Provenance: each value below was estimated by a machine-learned model emulating the named method, and none was calculated or measured. Some random noise has been added.

The minimum segregation energy (interface minus semiconductor interior, at the most favourable site) for the Zr interstitial at the interface of Si(111) with an overlayer of La (remark: an idealized interface), according to ML-estimated r2SCAN, is about -2.3 eV.
Our ML-estimated r2SCAN estimate of the interfacial segregation energy for one Al atom in place of a host Si atom at the interface of Nb3Ge on Si(111) (remark: an idealized interface) is -1.4 eV.
Going by ML-estimated r2SCAN, the interface segregation energy for an extra F atom between lattice sites at an interface site in the Be/Si(110) stack (remark: an idealized interface) should be -1.2 eV.
The table lists the ML-estimated r2SCAN segregation energy per atom (most stable interface position minus a position inside the semiconductor) for Mg on a host lattice site at the plane of contact between NiGe (MnP type) and Si(111) (remark: an idealized interface) as -2.46 eV.
Checked the ML-estimated r2SCAN solute segregation energy (energy with the dopant at its preferred interface site less that with it in the semiconductor) for substitutional B at the interface of Ge(001) with an overlayer of NbN (remark: an idealized interface) and got 0.5 eV.
The short answer is that the ML-estimated r2SCAN segregation energy (final minus initial energy as the dopant leaves the semiconductor interior for the best interface site) for Zr at an interstitial site at the buried interface of YGe-covered Ge(001) (remark: an idealized interface) is about -0.6 eV.
Modelling an interstitial Co atom at the junction of HfSi2 (C49) and SiGe(001) (remark: an idealized interface) with ML-estimated r2SCAN, one finds that the dopant segregation energy (positive if the dopant prefers the semiconductor interior to every interface site) is -2.6 eV.
According to ML-estimated r2SCAN, the bulk-to-interface segregation energy for Al at a site normally held by Si at the interface of Si(111) with an overlayer of Lu3Si5 (remark: an idealized interface) equals -1.17 eV.
Method: ML-estimated r2SCAN; property: segregation energy (final minus initial energy as the dopant leaves the semiconductor interior for the best interface site); structure: an interface between NbCrN (relaxed from COD 1528599) and Si(001) containing a single Ni interstitial (remark: an idealized interface); value: -1.7 eV.
Result for the S-on-Si substitution at the Si(001) face beneath a layer of Zr3In (relaxed from COD 1539279) (remark: an idealized interface), ML-estimated r2SCAN level, best-site segregation energy: about -3.6 eV.
For reference, the ML-estimated r2SCAN dopant segregation energy (positive if the dopant prefers the semiconductor interior to every interface site) for the Al-on-Si substitution placed at the CoSi2 (fluorite type)-on-Si(110) interface (remark: an idealized interface) is -1.4 eV.
Result for the F interstitial at the plane of contact between amorphous In0.9P0.1O1.6 and Si(001) (remark: an idealized interface; a learned potential made the glass), ML-estimated r2SCAN level, interface segregation energy: about -2.1 eV.
In the case of an extra Au atom between lattice sites at the amorphous Ta0.7Ga0.3O2.2/Si(001) interface (remark: an idealized interface; a learned potential made the glass), the dopant segregation energy (positive if the dopant prefers the semiconductor interior to every interface site) from ML-estimated r2SCAN is -1.3 eV.
In the ML-estimated r2SCAN description of the Zn_i defect at the junction of amorphous In0.9P0.1O1.6 and Si(001) (remark: an idealized interface; a learned potential made the glass), the interface segregation energy (referenced to the dopant inside the semiconductor, negative if the best interface site attracts it) is -1.4 eV.
Here the segregation energy per atom (most stable interface position minus a position inside the semiconductor) for an extra Co atom between lattice sites at the boundary between Si(001) and a film of amorphous Ga0.7La0.3O1.5 (remark: an idealized interface; a learned potential made the glass) is given by ML-estimated r2SCAN as about 0.0 eV.
